{"formula": "F₆SnSrZn (112̄4) surface", "sg": "P3̄1c", "case": "from the bulk band edges", "xc": "ML-r2SCAN+U", "ionisation energy [eV]": 6.14}
{"formula": "Ca₃NiZn", "sg": "C2/m", "xc": "ML-r2SCAN", "bulk elastic modulus [GPa]": 28.7}
{"formula": "Al₃Cu₄MgSi₃Sr₂", "sg": "Pmm2", "xc": "ML-r2SCAN", "ħω_p [eV]": 4.22}
{"formula": "BrCd₆LiOS₅", "sg": "P2₁/m", "xc": "ML-HSE06+D3", "estimated energy band gap [eV]": 2.19}
{"formula": "Pd₂TaZr₅", "sg": "I4/mmm", "xc": "ML-r2SCAN", "ħω_p [eV]": 3.91}
{"formula": "amorphous Mo89Sc11 oxide", "xc": "ML-r2SCAN", "remark": "a learned potential made the glass", "DC dielectric constant": 12.5}
{"formula": "BaCo₂O₁₄P₄ (010) surface", "sg": "C2/c", "xc": "ML-r2SCAN+U", "ionisation energy [eV]": 7.49}
{"formula": "PdSe₂", "sg": "C2/m", "xc": "ML-r2SCAN", "estimated energy band gap [eV]": 0.00}
{"formula": "Au₂Cu₅PtZn₈", "sg": "C2/m", "xc": "ML-r2SCAN", "estimated energy band gap [eV]": 0.00}
{"formula": "AgCdCl₄", "sg": "P2₁/c", "xc": "ML-r2SCAN+rVV10", "estimated energy band gap [eV]": 0.47}
{"formula": "Cr₃RbS₃", "sg": "P6₃/m", "xc": "ML-r2SCAN+rVV10", "remark": "without LO-TO splitting", "maximum zone-center phonon frequency (no LO-TO splitting) [cm-1]": 393}
{"formula": "B₆CaSb₂", "sg": "P3̄1m", "case": "neutral vacant calcium site (VCa), Ca-rich limit", "xc": "ML-r2SCAN", "formation energy E_f [eV]": 4.56}
{"formula": "amorphous HfO₂ with a largely disordered NiHf metal gate, with 2 interfacial O atoms per nm²", "xc": "ML-r2SCAN", "remark": "a learned potential made the glass; this method failed a lab check", "metal gate effective work function [eV]": 3.64}
{"formula": "Ni3P2", "sg": "I4/mmm", "xc": "ML-r2SCAN", "resistivity ρ at 300 K [micro-ohm cm]": 17.7}
{"formula": "InAlAs (In fraction 0.875)–Hg₀.₅Cd₀.₅S₀.₉₃₇₅Se₀.₀₆₂₅ heterointerface, strained to In₀.₅Ga₀.₅P₀.₅Sb₀.₅ (001)", "xc": "ML-HSE06 + spin-orbit coupling", "remark": "this method failed a lab check", "conduction band offset ΔE_c (positive if lower in In₀.₈₇₅Al₀.₁₂₅As) [eV]": -0.33}
{"formula": "IrTe₂/InAs(110) interface", "xc": "ML-r2SCAN", "interfacial energy [J/m^2]": 0.54}
{"formula": "amorphous Si–As–Se (23 at.% Si, 25 at.% As and 52 at.% Se)", "xc": "ML-r2SCAN+D3", "remark": "a learned potential made the glass", "estimated band gap E_g excluding band-tail states [eV]": 2.01}
{"formula": "As₂Pd₂Sr (101) surface", "sg": "I4/mmm", "xc": "ML-r2SCAN", "WF [eV]": 4.03}
{"formula": "HoTl(110)/Ca₂Nb₂O₇(110)", "xc": "ML-r2SCAN+rVV10 with HSE06 band edges", "remark": "this method failed a lab check; 4f levels left out", "n-SBH [eV]": 0.22}
{"formula": "EuNi₅", "sg": "P6/mmm", "xc": "ML-r2SCAN", "ħω_p [eV]": 3.96}
{"formula": "amorphous Fe–Zr–Co (68 at.% Fe, 24 at.% Zr and 8 at.% Co)", "xc": "ML-r2SCAN", "remark": "a learned potential made the glass; the modulus is about 15% above a fully relaxed glass's", "Young's modulus [GPa]": 117}
{"formula": "ordered Mg₀.₂Cd₀.₈Te", "sg": "I4̄m2", "case": "vanadium at the magnesium position", "xc": "ML-HSE06", "remark": "further charges may be stable", "trap level E_t − E_v (0/-) [eV]": 2.16}
{"formula": "C₁₀H₂₃NO₄", "sg": "P1̄", "xc": "ML-r2SCAN", "remark": "without LO-TO splitting", "maximum zone-center phonon frequency (no LO-TO splitting) [cm-1]": 3245}
{"formula": "K12Mg2ZnGe3Se15", "sg": "R-3", "case": "Li on Zn's site", "xc": "an ML model of the study of a defect (r2SCAN, against HSE06's band edges, with one trapped carrier's self-interaction removed)", "remark": "further charges may be stable", "formation energy of the defect with the Fermi level at mid-gap, under growth conditions that favour it [eV]": -0.10}